Rough figures, taken from calculations and perturbed at random.

The entry for F_i migration in 4H-silicon carbide (singly positive) records the approximate r²SCAN 3D migration energy Em (upper bound) as 1.77 eV.
For Ta_i migration in rhombohedral yttrium oxyfluoride (net charge +5) (remark: In r2SCAN a form with the displaced host atom further from the guest, or the host further rearranged, lies up to 0.3 eV below the lowest compact form; In r2SCAN the search met a form with two or more host atoms on other elements' sites, 3.6 eV under the path's top; The r2SCAN search in 96 sites also met a path whose top is at only about 2.0 eV), the approximate r²SCAN 3D migration energy Em (upper bound) is 4.77 eV.
The approximate r²SCAN data give the 3D migration energy Em (upper bound) for Cu_i migration in zircon-type hafnium silicate (doubly positive, unpaired electrons: 1) as 1.84 eV.
According to approximate r²SCAN, the 3D migration energy Em (upper bound) for Sn migration by the interstitial mechanism in SiO2 (P3221, α-quartz, charge +2) (remark: The lowest form's or the saddle's largest moves, in the smaller cell and then in HSE06, add up to over 0.8 Å, so HSE06's value is less sure) equals 1.33 eV.
For the 3D migration energy Em (upper bound) for La_i migration in monoclinic zirconia (triply positive), the approximate r²SCAN value is 2.53 eV.
Within the approximate r²SCAN approximation, the 3D migration energy Em (upper bound) for diffusion of N-site F via N vacancies in WC-type tantalum nitride takes the value about 5.8 eV.
This section concerns N migration by the vacancy mechanism in HfO2 (P21/c, monoclinic, on O's site, paired with a vacancy of O, charge -1), whose upper-bound migration energy Em parallel to the (1 0 0) plane in approximate r²SCAN is 3.01 eV.
Evaluating the 3D migration energy Em (upper bound) for Au migration by the interstitial mechanism in ZrSiO4 (I41/amd, zircon-type, charge +1) with approximate r²SCAN gives 2.90 eV.
The approximate r²SCAN prediction for the 3D migration energy Em (upper bound) of Cu_i migration in wurtzite beryllium oxide (singly positive) is about 1.27 eV.
Result for Ta migration by the interstitial mechanism in MoS2 (P63/mmc, bulk 2H, charge 0, unpaired electrons: 5) (remark: In r2SCAN a form with the displaced host atom further from the guest, or the host further rearranged, lies up to 0.6 eV below the lowest compact form; If the spin changes on the way, to 1 unpaired electrons, the barrier in r2SCAN could be as low as 1.76 eV; If the spin changes on the way, to 3 unpaired electrons, the barrier in r2SCAN could be as low as 1.78 eV), approximate r²SCAN level, 3D migration energy Em (upper bound): 3.1 eV.
The 3D migration energy Em (upper bound) that approximate r²SCAN assigns to Cl migration by the vacancy mechanism in SnO2 (P42/mnm, rutile, on O's site, paired with a vacancy of O, charge +1) (remark: The lowest form has the vacancy as far from the guest as the definition allows, so they may repel, and be kept together only by the definition) is 3.26 eV.
Note that the approximate r²SCAN upper-bound migration energy Em parallel to the (0 1 0) plane for Sn migration by the vacancy mechanism in HfO2 (Pca21, polar orthorhombic, on Hf's site, paired with a vacancy of Hf, charge -4) (remark: The r2SCAN search in the smaller supercell gave a path whose top lies 0.5 eV above this path's highest saddle in that same cell; The r2SCAN search in 96 sites also met a path whose top is at only about 2.2 eV) is 3.0 eV.
We report the approximate r²SCAN 3D migration energy Em (upper bound) for Ge migration by the interstitial mechanism in GaN (P63mc, wurtzite, charge +4) (remark: In r2SCAN a form with the displaced host atom further from the guest, or the host further rearranged, lies up to 0.5 eV below the lowest compact form) as 1.99 eV.
Modelling Ni migration by the interstitial mechanism in BeO (P63mc, wurtzite, charge +2, unpaired electrons: 2) with approximate r²SCAN, one finds that the 3D migration energy Em (upper bound) is 1.61 eV.
The table lists the approximate r²SCAN upper-bound migration energy Em parallel to the (1 0 0) plane for diffusion of Hf-site Sn via Hf vacancies in monoclinic hafnium oxide (net charge -4) as 2.6 eV.
The approximate r²SCAN number for the 3D migration energy Em (upper bound) of As_i migration in monoclinic zirconia (singly negative) is 2.54 eV.
